Read every value below as a machine-learned estimate of what the stated method would give, not as a calculation or measurement. Some random noise has been added.

For a system consisting of an extra niobium atom between lattice sites attached to a vacancy with four Te on neighbouring lattice sites in diamond-cubic Ge (Fd-3m) (remark: all defects neutral), the ML-DFT-HSE06 stepwise interstitial binding energy is 1.3 eV.
Result for the complex formed by ruthenium in an interstitial position and substitutional sulfur (Ru_i–S_Ge) in diamond-cubic Ge, ML-DFT-HSE06 level, binding energy (neutral defects, energy cost of separating the pair): about 1.8 eV.
If you need the binding energy (positive if they attract) (between neutral defects) for interstitial Ag next to interstitial N in diamond-cubic Ge (Fd-3m), ML-DFT-HSE06 gives 1.28 eV.
ML-DFT-HSE06 puts the sequential binding energy (energy with which the preformed neutral cluster holds one further neutral interstitial) for diamond-cubic germanium containing the Zn_i defect attached to the vacancy-dopant cluster Al2V at 3.44 eV.
According to ML-DFT-HSE06, the binding energy (positive if they attract) (between neutral defects) for the (Na_i–Re_Ge) defect complex in Ge equals about 1.14 eV.
System: the fluorine interstitial added to the S4V cluster in diamond-cubic Ge (Fd-3m) (remark: all defects neutral); functional: ML-DFT-HSE06; interstitial trapping energy: 1.3 eV.
